# ML estimates for materials that may not exist

compound & symmetry & theory & elastic constant (C13) [GPa] \\
\hline
ordered BaSi$_{0.75}$Ge$_{0.25}$Pd & P4/mmm & ML-DFT-r2SCAN & 25 \\
InGaS2 & P2 & ML-DFT-r2SCAN & 15 \\